Machine-learning estimates, not calculations

Q: What does ML-predicted r2SCAN+rVV10 give for the Pt2Te3(0001)/RuB2(110) interface?
A: The W_sep is 1.12 J/m2.

Task: estimate the ML-predicted r2SCAN+rVV10 result for the Rh2S3(100)/BaZrO3(110) interface.
Answer: W_sep 1.12 J/m2

Task: estimate the ML-predicted r2SCAN+rVV10 result for Pb(111)/HfSi(111) (remark: this method has passed no lab check, and failed one on pairs that react).
Answer: W_sep 1.42 J/m2

Task: estimate the ML-predicted r2SCAN+rVV10 result for the LaPb3(110)/ZnO2H2(001) interface (remark: this method failed a lab check: work of separation).
Answer: W_sep 1.05 J/m2

Task: estimate the ML-predicted r2SCAN+rVV10 result for the Cr3C2(100)/Au(100) interface.
Answer: W_sep 3.31 J/m2

Task: estimate the ML-predicted r2SCAN+rVV10 result for the IrSi(011)/MgF2(101) interface (remark: this method failed a lab check: work of separation).
Answer: W_sep 0.62 J/m2

Task: estimate the ML-predicted r2SCAN+rVV10 result for the LaSn3(111)/Pd3P2S8(0001) interface (remark: this method failed a lab check: work of separation).
Answer: W_sep 0.4 J/m2

Task: estimate the ML-predicted r2SCAN+rVV10 result for the Ta2GaC(0001)/ZnSe(111)A interface (remark: this method failed a lab check: work of separation).
Answer: W_sep 2.17 J/m2

Task: estimate the ML-predicted r2SCAN+rVV10 result for the MgBe2N2(10-11)/RuAs2(010) interface.
Answer: W_sep 0.7 J/m2

Q: What does ML-predicted r2SCAN+rVV10 give for the Th(100)/MgV2O6(10-1) interface (remark: this method failed a lab check: work of separation)?
A: The W_sep is 3.63 J/m2.

Q: What does ML-predicted r2SCAN+rVV10 give for the FeAl6(111)/Ag(111) interface?
A: The W_sep is 2.09 J/m2.

Task: estimate the ML-predicted r2SCAN+rVV10 result for the LaN(100)/Ta3N5(110) interface.
Answer: W_sep 1.44 J/m2